Machine-learning estimates, not calculations

Task: estimate the estimated r2SCAN+rVV10 result for cubic HoRh(100) on monoclinic NbSb₂(101̄).
Answer: work of separation 2.72 J/m²

Task: estimate the estimated r2SCAN+rVV10 result for orthorhombic HfSi(110) on cubic YB₁₂(110).
Answer: work of separation 4.03 J/m²

Task: estimate the estimated r2SCAN+rVV10 result for Fm-3m Ar(111) on I4/mmm Li2CN2(101).
Answer: work of separation 0.1 J/m²

Q: What does estimated r2SCAN+rVV10 give for cubic OsSi(110) on monoclinic MgV₂O₆(001)?
A: The work of separation is 1.37 J/m².

Q: What does estimated r2SCAN+rVV10 give for I41/amd TbVO4(110) on Pn-3m Cu2O(111)?
A: The work of separation is 1.25 J/m².

Q: What does estimated r2SCAN+rVV10 give for hexagonal Mo₂GaC(101̄2) on cubic VN(100)?
A: The work of separation is 2.45 J/m².

Q: What does estimated r2SCAN+rVV10 give for tetragonal FeF₂(101) on orthorhombic InS(010)?
A: The work of separation is 0.98 J/m².

Q: What does estimated r2SCAN+rVV10 give for orthorhombic BaAg₂(011) on orthorhombic Bi₂Al₄O₉(010) (remark: this method failed a lab check: work of separation)?
A: The work of separation is 0.84 J/m².